* La4SnSbSe2 (space group P2/m): ML-r2SCAN+rVV10 lowest bulk plasmon energy 11 eV